ML-r2SCAN on a learned potential's paths predicts that Pd(i) migration in cubic Ti2NiSbPd11 (space group No. 221) (path: the easiest) has an Em of 0.40 eV.

ML-r2SCAN on a learned potential's paths predicts that Ca(i) migration in orthorhombic Ba2CaWN4 (space group No. 70) (ion charge: 2, path: the easiest) has an Em of 0.75 eV.

ML-HSE06 on a learned potential's paths gives Be vacancy diffusion in tetragonal BeSi3As2 (space group No. 119) (ion charge: 2, path: the easiest) an Em of 2.08 eV.

ML-r2SCAN on a learned potential's paths gives Au(i) migration in rhombohedral Sr4Er3Tm3Sn2Au10 (space group No. 166) (path: the easiest) an Em of 0.50 eV.

ML-r2SCAN on a learned potential's paths predicts that O vacancy diffusion in tetragonal Gd2WO2 (space group No. 139) (path: the easiest) has an Em of 1.84 eV.

ML-r2SCAN on a learned potential's paths gives O(i) migration in rhombohedral Bi3YO6 (space group No. 148) (ion charge: -2, path: the easiest) an Em of 1.14 eV.

ML-r2SCAN+rVV10 on a learned potential's paths gives Se vacancy diffusion in monoclinic Ge2SeS (space group No. 6) (ion charge: 2, path: the easiest) an Em of 0.86 eV.

ML-r2SCAN on a learned potential's paths predicts that B vacancy diffusion in orthorhombic MgB (space group No. 62) (path: the easiest) has an Em of 1.81 eV.

ML-r2SCAN on a learned potential's paths gives N vacancy diffusion in orthorhombic YZr4N6 (space group No. 63) (path: the easiest) an Em of 2.42 eV.

ML-HSE06 on a learned potential's paths gives In migration by the interstitial mechanism in TlInS2 (space group P63/mmc) (charge: 1, path: the easiest) an Em of 0.63 eV.

ML-r2SCAN on a learned potential's paths predicts that Cu migration by the interstitial mechanism in Cu7ZnAs2 (space group I4/mmm) (path: the easiest) has an Em of 0.15 eV.

ML-r2SCAN on a learned potential's paths predicts that Sc(i) migration in triclinic MgSc2NbO5N (space group No. 1) (ion charge: 2, path: the easiest) has an Em of 1.58 eV.

ML-r2SCAN on a learned potential's paths gives Ti(i) migration in tetragonal CaTiRh (space group No. 129) (path: the easiest) an Em of 0.63 eV.

ML-r2SCAN on a learned potential's paths gives Ca vacancy diffusion in monoclinic CaZn2WO6 (space group No. 15) (ion charge: 2, path: the easiest) an Em of 1.75 eV.

ML-HSE06 on a learned potential's paths gives Ag(i) migration in wurtz-stannite Ag2CdGeSe4 (ion charge: 1, path: the easiest) an Em of 0.22 eV.

ML-r2SCAN on a learned potential's paths gives Ag migration by the vacancy mechanism in Ag (space group Fm-3m) (path: the easiest) an Em of 0.55 eV.

ML-r2SCAN on a learned potential's paths predicts that Bi(i) migration in monoclinic RhAuBi4 (space group No. 15) (path: the easiest) has an Em of 0.27 eV.

ML-HSE06 on a learned potential's paths predicts that Ac(i) migration in monoclinic AcCuSe2 (space group No. 14) (ion charge: 1, path: the easiest) has an Em of 1.24 eV.

ML-r2SCAN on a learned potential's paths predicts that Mg(i) migration in cubic MgPdZn4 (space group No. 216) (path: the easiest) has an Em of 0.36 eV.

ML-r2SCAN on a learned potential's paths gives Pd vacancy diffusion in tetragonal Zr4PdGe (space group No. 124) (path: the easiest) an Em of 1.38 eV.

ML-r2SCAN on a learned potential's paths gives Ta(i) migration in tetragonal InTaO (space group No. 99) (path: the easiest) an Em of 1.04 eV.

ML-HSE06 on a learned potential's paths gives Ag(i) migration in orthorhombic Ag2MgGeS4 (space group No. 31) (ion charge: 1, path: the easiest) an Em of 0.21 eV.

ML-r2SCAN+rVV10 on a learned potential's paths predicts that Mg(i) migration in orthorhombic Mg2(TeO3)Cl2 (space group No. 56) (ion charge: 2, path: the easiest) has an Em of 1.06 eV.

ML-r2SCAN on a learned potential's paths predicts that K vacancy diffusion in monoclinic KUO2(PO3)3 (space group No. 15) (ion charge: 1, path: the easiest) has an Em of 1.31 eV.